ML estimates for known or invented materials:

[ML-HSE] triclinic Au32S15Se (space group P1), (0 0 1) face, from the bulk band edges: ionization potential = 6.27 eV
[ML-PBEsol + spin-orbit coupling] cubic Co2SnZn (space group Fm-3m): resistivity at 300 K = 10.5 μΩ cm
[an ML model of an optimally tuned hybrid with spin-orbit coupling] trigonal Ga6S17Se6Te5W11 (space group P3): predicted band gap = 1.09 eV
[ML-HSE] HfCr2S5 (space group P4bm): predicted band gap = 1.31 eV